Estimated by a model fitted to DFT

## tetragonal ZrO2, Ga atom at an interstitial site [+3]
surrogate r2SCAN results
hopping barrier for long-range diffusion: 1.99 eV

## zinc-blende AlAs, 0 state of diffusing Mo interstitials
surrogate r2SCAN results
migration barrier: 1.52 eV

## MgO (Fm-3m), +2 state of Se in interstitial configuration, rock-salt
ML-estimated HSE06 results
activation energy for migration: 1.27 eV

## LiTaO3 (R3c), migration of interstitial W, rhombohedral, charge 0
estimated HSE06 results
migration barrier: 1.58 eV

## Si2N2O (Cmc21), mobile interstitial Au in charge state 0, orthorhombic
surrogate r2SCAN results
migration energy: 0.53 eV

## YOF (R-3m), Si migration by the interstitial mechanism, rhombohedral, charge +4
ML-predicted r2SCAN results
diffusion barrier: 2.08 eV

## SiGe, ordered as zinc blende (the real alloy is random), interstitially diffusing Cr [0]
ML-estimated r2SCAN results
kinetic barrier to long-range diffusion: 0.77 eV

## CaF2 (Fm-3m), Lu_Ca–V_Ca complex in the -1 charge state, fluorite-type
ML-HSE06 results
migration barrier: 2.73 eV